Neural-network predictions (not first-principles results):

At the ML-HSE06 + SOC level, the InAsP (6.25% P)–ZnS heterointerface, (001) orientation, at the in-plane lattice constant of GaSb (remark: this method failed a lab check) shows a hole barrier from the first layer into the second of 0.76 eV. According to ML-HSE06 + SOC, the AlGaAs (75% Al)–SiGe (18.75% Ge) heterointerface, (110) orientation, at the in-plane lattice constant of GaAs (remark: this method failed a lab check) has a hole barrier from the first layer into the second of -0.47 eV. According to ML-HSE06 + SOC, the InAs–AlPSb (37.5% Sb) heterointerface, (001) orientation, at the in-plane lattice constant of GaAs (remark: this method failed a lab check) has a hole barrier from the first layer into the second of 0.37 eV. At the ML-HSE06 + SOC level, the AlGaN (62.5% Al)–In₀.₃₁₂₅Al₀.₅₆₂₅Ga₀.₁₂₅N heterointerface, (0001) orientation, at the in-plane lattice constant of InN (remark: this method failed a lab check) shows a hole barrier from the first layer into the second of -0.08 eV. At the ML-HSE06 + SOC level, the AlAsP (31.25% P)–In₀.₁₈₇₅Al₀.₃₇₅Ga₀.₄₃₇₅P heterointerface, (110) orientation, at the in-plane lattice constant of Al₀.₈₁₂₅Ga₀.₁₈₇₅P (remark: this method failed a lab check) shows a hole barrier from the first layer into the second of 0.09 eV. According to ML-HSE06 + SOC, the InGaAs (25% In)–AlAsSb (75% Sb) heterointerface, (001) orientation, at the in-plane lattice constant of InP (remark: this method failed a lab check) has a hole barrier from the first layer into the second of -0.14 eV. According to ML-HSE06 + SOC, the InGaP (25% In)–In₀.₂₅Al₀.₀₆₂₅Ga₀.₆₈₇₅P heterointerface, (001) orientation, at the in-plane lattice constant of In₀.₂₅Al₀.₇₅P (remark: this method failed a lab check) has a hole barrier from the first layer into the second of 0.03 eV. At the ML-HSE06 + SOC level, AlSb/GaAs0.5Sb0.5 on InP(001) (remark: this method failed a lab check) shows a hole barrier from the first layer into the second of 0.02 eV. According to ML-HSE06 + SOC, GaAs0.3125Sb0.6875/GaAs0.0625Sb0.9375 on In0.875Al0.125P(001) (remark: this method failed a lab check) has a hole barrier from the first layer into the second of -0.22 eV. At the ML-HSE06 + SOC level, the AlGaSb (6.25% Al)–In₀.₃₇₅Al₀.₆₂₅As₀.₇₅Sb₀.₂₅ heterointerface, (001) orientation, at the in-plane lattice constant of In₀.₁₂₅Al₀.₈₇₅Sb (remark: this method failed a lab check) shows a hole barrier from the first layer into the second of 0.46 eV. According to ML-HSE06 + SOC, the Ge–In₀.₇₅Ga₀.₂₅As₀.₃₁₂₅P₀.₆₈₇₅ heterointerface, (110) orientation, at the in-plane lattice constant of GaAs (remark: this method failed a lab check) has a hole barrier from the first layer into the second of 0.64 eV. At the ML-HSE06 + SOC level, In0.1875Ga0.8125As0.3125Sb0.6875/Hg0.4375Zn0.5625Te on CdTe(001) (remark: this method failed a lab check) shows a hole barrier from the first layer into the second of 0.42 eV. According to ML-HSE06 + SOC, the HgCdTe (31.25% Hg)–Hg₀.₅Mg₀.₅S₀.₂₅Te₀.₇₅ heterointerface, (001) orientation, at the in-plane lattice constant of CdTe (remark: this method failed a lab check) has a hole barrier from the first layer into the second of 0.25 eV. According to ML-HSE06 + SOC, the SiGe (21.875% Ge)–SiGe (12.5% Ge) heterointerface, (001) orientation, at the in-plane lattice constant of Si (remark: this method failed a lab check) has a hole barrier from the first layer into the second of 0.10 eV. At the ML-HSE06 + SOC level, the Ge–GaSb heterointerface, (110) orientation, at the in-plane lattice constant of InP (remark: this method failed a lab check) shows a hole barrier from the first layer into the second of -0.19 eV. At the ML-HSE06 + SOC level, the InAlAs (18.75% In)–InGaAs (68.75% In) heterointerface, (001) orientation, at the in-plane lattice constant of GaAs₀.₂₅Sb₀.₇₅ (remark: this method failed a lab check) shows a hole barrier from the first layer into the second of -0.26 eV. According to ML-HSE06 + SOC, the InGaAs (56.25% In)–MgSSe (18.75% Se) heterointerface, (110) orientation, at the in-plane lattice constant of InP (remark: this method failed a lab check) has a hole barrier from the first layer into the second of 2.09 eV. According to ML-HSE06 + SOC, the In₀.₇₅Ga₀.₂₅As₀.₅Sb₀.₅–AlGaSb (31.25% Al) heterointerface, (001) orientation, at the in-plane lattice constant of ZnTe (remark: this method failed a lab check) has a hole barrier from the first layer into the second of -0.05 eV. According to ML-HSE06 + SOC, the In₀.₅₆₂₅Ga₀.₄₃₇₅As₀.₀₆₂₅P₀.₉₃₇₅–InGaAs (6.25% In) heterointerface, (001) orientation, at the in-plane lattice constant of GaAs (remark: this method failed a lab check) has a hole barrier from the first layer into the second of -0.42 eV. At the ML-HSE06 + SOC level, the SiGe (21.875% Ge)–Ge heterointerface, (001) orientation, at the in-plane lattice constant of Si₀.₃₇₅Ge₀.₆₂₅ (remark: this method failed a lab check) shows a hole barrier from the first layer into the second of -0.62 eV. At the ML-HSE06 + SOC level, the In₀.₀₆₂₅Al₀.₄₃₇₅Ga₀.₅As–InAlP (68.75% In) heterointerface, (001) orientation, at the in-plane lattice constant of InP (remark: this method failed a lab check) shows a hole barrier from the first layer into the second of 0.42 eV. At the ML-HSE06 + SOC level, the In₀.₂₅Al₀.₇₅As₀.₅₆₂₅P₀.₄₃₇₅–Hg₀.₁₈₇₅Zn₀.₁₈₇₅Mg₀.₆₂₅S₀.₆₂₅Se₀.₃₇₅ heterointerface, (001) orientation, at the in-plane lattice constant of Al₀.₃₁₂₅Ga₀.₆₈₇₅As (remark: this method failed a lab check) shows a hole barrier from the first layer into the second of 1.01 eV. At the ML-HSE06 + SOC level, GaAs/In0.375Al0.625As0.9375P0.0625 on GaP(001) (remark: this method failed a lab check) shows a hole barrier from the first layer into the second of 0.23 eV. According to ML-HSE06 + SOC, the InGaAs (93.75% In)–In₀.₈₇₅Ga₀.₁₂₅As₀.₈₁₂₅Sb₀.₁₈₇₅ heterointerface, (001) orientation, at the in-plane lattice constant of InSb (remark: this method failed a lab check) has a hole barrier from the first layer into the second of -0.10 eV.